* ZrTaHfOx glass (Zr:Ta:Hf = 75:20:5): ML-r2SCAN (remark: a learned potential made the glass) static dielectric constant 23.0
* amorphous Nb38Sn30Zn25Al7 oxide: ML-r2SCAN (remark: a learned potential made the glass) static dielectric constant 17.1
* In–Ge–Te–S glass (33 at.% In, 19 at.% Ge, 44 at.% Te and 4 at.% S): ML-r2SCAN (remark: a learned potential made the glass) static dielectric constant 26.3
* SiInOx glass (Si:In = 54:46): ML-r2SCAN (remark: a learned potential made the glass) static dielectric constant 8.6